# Machine-learning estimates for materials that may not exist

| Compound | Space group | System | Theory | Remark | Result |
|---|---|---|---|---|---|
| Hf2Pt3 | I4/mmm | (001) surface | ML-r²SCAN+rVV10 | - | surface energy 2.17 J/m² |
| Al4 As1 Sb3 | #215 | substitutional P on the Al site | an ML model of the study of a defect (r²SCAN+rVV10, against HSE06's band edges) | further charges may be stable | defect's formation energy in mid-gap, under the growth that favours it 2.39 eV |
| trigonal CaMg2As2(0001) with a cubic Al(111) overlayer | - | - | ML-r²SCAN+rVV10 | this method failed a lab check | work of separation 0.85 J/m² |
| cobalt indium aluminum oxide (Co2InAlO6) | #2 | - | ML-r²SCAN+U | without LO-TO splitting | highest zone-center phonon frequency 753 cm⁻¹ |
| Ca1 Ge1 Ru6 Si3 | #187 | - | ML-r²SCAN, quasi-harmonic to first order | - | mean linear thermal expansion at 300 K by r2SCAN 7.6 10⁻⁶/K |
| Nb2O5(111)–Ce(001) interface | - | - | ML-r²SCAN+rVV10 with HSE06 band edges | - | electron barrier 0.26 eV |
| Ca5 Rh6 Sc1 Sr3 Ta1 | #42 | - | ML-r2SCAN meta-GGA | - | resistivity at 300 K 38.2 μΩ cm |
| corundum-structured Ga2O3(01−12)–Ni(111) interface | - | - | ML-r²SCAN+rVV10 with HSE06 band edges | - | electron barrier 1.51 eV |